All values below are estimates from a machine-learned model of what the named method would give, not calculations or measurements. Some random noise has been added.

For the pair dissociation energy (energy needed to split the neutral pair into isolated neutral defects) for O occupying one Ge site as a nearest neighbour of Y substituting for Si in SiGe, ordered as zinc blende (the real alloy is random), the ML-estimated HSE06 value is 3.7 eV.
Based on ML-estimated HSE06, the vacancy-dopant cluster binding energy (amount by which the neutral cluster lies below all its isolated neutral parts) for the Te2NV complex in Si is estimated at 8.2 eV.
Estimated total association energy (energy released when the vacancy and all dopants come together, all species neutral) for a vacant site bordered by two Sn and one Zn in substitutional positions in germanium (ML-estimated HSE06): 2.2 eV.
Our ML-estimated HSE06 estimate of the neutral-pair binding energy (positive when the pair is more stable than its separate neutral parts) for vanadium on a host lattice site paired with a substitutional Ga atom at nearest-neighbour distance in Si is 1.2 eV.
The short answer is that the ML-estimated HSE06 binding energy (energy released when two neutral defects form a neutral pair) for substitutional Hf directly beside a single Ni interstitial in germanium is 0.7 eV.
The ML-estimated HSE06 prediction for the total vacancy-dopant binding energy of the Ga2Zn2V complex in Ge (remark: all defects neutral) is 3.1 eV.
The entry for the nearest-neighbour configuration of one Nb atom in place of a host Ge atom and an extra Ta atom between lattice sites in SiGe, ordered as zinc blende (the real alloy is random) (remark: all defects neutral) records the ML-estimated HSE06 defect-defect binding energy as 1.9 eV.
ML-estimated HSE06 puts the neutral complex binding energy for the S interstitial immediately neighbouring interstitial N in silicon at 2.0 eV.
With ML-estimated HSE06, the trapping energy (energy released when the neutral cluster binds one more neutral interstitial) for an interstitial Fe atom held at the P4V cluster in silicon is 2.75 eV.
The ML-estimated HSE06 value of the binding energy of the added interstitial for a vacancy decorated with four Mg on adjacent substitutional sites in silicon with interstitial W attached (remark: all defects neutral) is about 2.4 eV.
Here the total complex binding energy (summed formation energies of the neutral constituents minus that of the neutral cluster) for the ZnSeV complex in germanium is given by ML-estimated HSE06 as 3.3 eV.
